Estimates for ideal, clean interfaces

{"formula": "P4/nmm LiOH(001) on Pbca HfO2(001)", "xc": "ML-r2SCAN+rVV10", "work of separation W_sep [J m-2]": 0.42}
{"formula": "rock salt-structured ZrC(001)/Li(110) interface", "xc": "ML-r2SCAN+rVV10", "remark": "this method has passed no lab check, and failed one on pairs that react", "work of separation W_sep [J m-2]": 1.6}
{"formula": "hexagonal Nd(0001) grown on C15 YPt2(111)", "xc": "ML-r2SCAN+rVV10", "work of separation W_sep [J m-2]": 3.14}
{"formula": "tetragonal Sr2TiO4(110) grown on hexagonal LiO(0001)", "xc": "ML-r2SCAN+rVV10", "work of separation W_sep [J m-2]": 0.93}
{"formula": "cubic AgBr(110) grown on skutterudite IrAs3(110)", "xc": "ML-r2SCAN+rVV10", "work of separation W_sep [J m-2]": 1.04}
{"formula": "B2 HoRh(110) grown on spinel Mg2GeO4(110)", "xc": "ML-r2SCAN+rVV10", "remark": "this method failed a lab check: work of separation", "work of separation W_sep [J m-2]": 2.78}
{"formula": "orthorhombic PtSi(100) grown on cubic GeTe(100)", "xc": "ML-r2SCAN+rVV10", "remark": "this method failed a lab check: work of separation", "work of separation W_sep [J m-2]": 1.34}
{"formula": "hexagonal Ti5Si3(0001) grown on bcc Cr(111)", "xc": "ML-r2SCAN+rVV10", "work of separation W_sep [J m-2]": 4.04}
{"formula": "cubic RuAl(110) grown on cubic NaF(100)", "xc": "ML-r2SCAN+rVV10", "remark": "this method failed a lab check: work of separation", "work of separation W_sep [J m-2]": 0.37}
{"formula": "tetragonal CuAl2(101) grown on fcc Au(111)", "xc": "ML-r2SCAN+rVV10", "work of separation W_sep [J m-2]": 2.6}
{"formula": "monoclinic HfZrO4(102) [ferroelectric hafnia (210)] grown on trigonal GeO2(10-10)", "xc": "ML-r2SCAN+rVV10", "work of separation W_sep [J m-2]": 2.96}
{"formula": "rock-salt InTe(100) grown on hexagonal Ti(0001)", "xc": "ML-r2SCAN+rVV10", "work of separation W_sep [J m-2]": 2.26}
{"formula": "Ag(111) on NaCl(110) (rock salt structure)", "xc": "ML-r2SCAN+rVV10", "remark": "this method failed a lab check: a work of adhesion's change between two substrates", "work of separation W_sep [J m-2]": 0.47}
{"formula": "litharge-structured PbO(001)/Pb(111) interface", "xc": "ML-r2SCAN+rVV10", "remark": "this method failed a lab check: a work of adhesion's change between two substrates", "work of separation W_sep [J m-2]": 0.4}
{"formula": "cubic TiIr3(100) grown on tetragonal TeO2(100)", "xc": "ML-r2SCAN+rVV10", "remark": "this method failed a lab check: work of separation", "work of separation W_sep [J m-2]": 2.57}
{"formula": "hexagonal CuS(0001) grown on cubic Nb3Pt(111)", "xc": "ML-r2SCAN+rVV10", "work of separation W_sep [J m-2]": 4.1}
{"formula": "orthorhombic SrNbO3(010) grown on orthorhombic Ru2Si(001)", "xc": "ML-r2SCAN+rVV10", "work of separation W_sep [J m-2]": 2.79}
{"formula": "Cmcm InI(001) on Pmmm KAuO2(011)", "xc": "ML-r2SCAN+rVV10", "work of separation W_sep [J m-2]": 0.42}
{"formula": "rock-salt TmN(100) grown on cubic MgTe2(110)", "xc": "ML-r2SCAN+rVV10", "work of separation W_sep [J m-2]": 0.76}
{"formula": "cubic LaMg(110) grown on fcc Ag(111)", "xc": "ML-r2SCAN+rVV10", "work of separation W_sep [J m-2]": 1.98}
{"formula": "AgMg(110) on Ti-ended CaTiO3(010) (orthorhombic perovskite structure)", "xc": "ML-r2SCAN+rVV10", "remark": "this method failed a lab check: a work of adhesion's change between two substrates", "work of separation W_sep [J m-2]": 1.24}
{"formula": "Pmn21 WTe2(001) on Fm-3m Rb2Te(111)", "xc": "ML-r2SCAN+rVV10", "remark": "this method failed a lab check: work of separation", "work of separation W_sep [J m-2]": 0.24}
{"formula": "cubic CdS(111)A grown on cubic PbTe(111)", "xc": "ML-r2SCAN+rVV10", "work of separation W_sep [J m-2]": 0.51}
{"formula": "D03 LaMg3(100) grown on cubic HfW2(100)", "xc": "ML-r2SCAN+rVV10", "work of separation W_sep [J m-2]": 3.36}
{"formula": "cubic LaRu2(110) grown on tetragonal Ba2ZrO4(110)", "xc": "ML-r2SCAN+rVV10", "remark": "this method failed a lab check: work of separation", "work of separation W_sep [J m-2]": 1.41}
{"formula": "hexagonal MoN(10-10) grown on orthorhombic PdGe(011)", "xc": "ML-r2SCAN+rVV10", "work of separation W_sep [J m-2]": 1.97}
{"formula": "orthorhombic Si2CN4(100) grown on layered LiNbO2(0001)", "xc": "ML-r2SCAN+rVV10", "work of separation W_sep [J m-2]": 0.76}
{"formula": "tetragonal Zr3Si(100) grown on WC-type ZrTe(10-10)", "xc": "ML-r2SCAN+rVV10", "work of separation W_sep [J m-2]": 1.91}
{"formula": "tetragonal TaAs(103) grown on cubic ScPt(110)", "xc": "ML-r2SCAN+rVV10", "work of separation W_sep [J m-2]": 2.15}
{"formula": "P4/nmm CaHCl(001) on I4/mcm SrS2(001)", "xc": "ML-r2SCAN+rVV10", "work of separation W_sep [J m-2]": 0.34}
{"formula": "Fd-3m YNi2(111) on R-3m Sb2Te2Se(0001)", "xc": "ML-r2SCAN+rVV10", "remark": "this method failed a lab check: work of separation", "work of separation W_sep [J m-2]": 1.76}
{"formula": "hexagonal Ti3Se4(10-10) grown on ferroelectric orthorhombic ZrO2(110)", "xc": "ML-r2SCAN+rVV10", "remark": "this method failed a lab check: work of separation", "work of separation W_sep [J m-2]": 1.87}